ML estimates for known or invented materials (not calculations)

CdF$_{2}$(110) covered by Fe$_{3}$Al(100) / ML-r2SCAN+rVV10 (remark: this method failed a lab check) / ideal work of separation (W$_{sep}$) 1.79 J m-2